Crystal  Space group  Method  Remark  Result
β-(AlₓGa₁₋ₓ)₂O₃ (x = 0.25)–β-(InₓGa₁₋ₓ)₂O₃ (x = 0.25) heterointerface on β-Ga₂O₃(010)  -  an ML model of a dielectric-dependent hybrid + spin-orbit coupling  this method failed a lab check  E_c(β-In₀.₅Ga₁.₅O₃) - E_c(β-Al₀.₅Ga₁.₅O₃) -0.97 eV
trigonal TlSc₃S₅  P31m, no. 157  ML-r²SCAN+rVV10  -  modulus of rigidity 25.0 GPa
ErAs/ZnO (101̄0) interface  -  ML-r²SCAN with HSE06 band edges  this method failed a lab check; 4f levels left out  Schottky barrier height for electrons -0.15 eV
TcP₃ (100) [Pnma]/4H SiC (101̄0) interface, coincidence cell 3  -  ML-r²SCAN+rVV10  this method failed a lab check  work of separation 2.74 J/m^2
glassy Si₀.₇₅Y₀.₂₅O₁.₀₅₈N₀.₅₄₅  -  an ML model of a learned potential  -  ρ_mass 3.33 g/cc
tetragonal MgZnSi₂P₄  I4̄, no. 82  ML-r2SCAN meta-GGA  -  modulus of rigidity 47.0 GPa
Ge₁₋ₓSnₓ (x = 0.03125)–Si₁₋ₓGeₓ (x = 0.625) heterointerface on Si₀.₇₅Ge₀.₂₅(001)  -  ML-HSE06 + spin-orbit coupling  this method failed a lab check  E_v(Ge₀.₉₆₈₇₅Sn₀.₀₃₁₂₅) - E_v(Si₀.₃₇₅Ge₀.₆₂₅) 0.47 eV
glassy Co₂₉Fe₂₉P₃₄Si₈  -  ML-r2SCAN meta-GGA  a learned potential made the glass  mass density ρ_m 6.63 g/cc